Rough figures, taken from calculations and perturbed at random

When In on Ga's site next to Zn on Ga's site in β-Ga2O3 (C2/m) is calculated with approximate HSE06, the transition level above valence band (+1/0) is 0.75 eV.
We ran approximate HSE06 on an extra, interstitial O atom in bixbyite Y2O3 and found that its thermodynamic charge transition level (0/-2) from the valence band is 1.69 eV.
We ran approximate HSE06 on the 1NN complex of In occupying one Si site with the In-on-Si substitution in diamond cubic Si (Fd-3m) and found that its transition level above valence band (0/-1) is 0.99 eV.
We ran approximate HSE06 on a nearest-neighbor pair of an O vacancy and a Zr atom occupying a Hf site in baddeleyite-type HfO2 and found that its -1/-2 thermodynamic level (from VBM) is 6.03 eV.
We ran approximate HSE06 on a complex of Cl in place of one S atom and a V_S vacancy in bulk 2H-MoS2 (remark: Cl_S–v_S(+1) has its parts in two layers) and found that its +1/0 level, VBM-referenced is 0.32 eV.
When a N_O substitution beside substitutional Ga on the Mg sublattice in rock-salt MgO is calculated with approximate HSE06, the 0/-2 thermodynamic level (from VBM) is 6.42 eV.
We ran approximate HSE06 on the Mg-on-Si substitution and the Mg-on-Si substitution on neighbouring sites in β-Si3N4 (remark: Mg_Si–Mg_Si(-4) may not be converged) and found that its E(-3/-4) − E_VBM is 2.79 eV.
When one C atom in place of a host Al atom adjacent to N at a site normally held by O in α-Al2O3 is calculated with approximate HSE06 (remark: C_Al–N_O(-4) has rearranged away from the named sites; C_Al–N_O(-4) may not be converged; the host may rearrange around C_Al–N_O(-4)), the -3/-4 level relative to the VBM is 7.86 eV.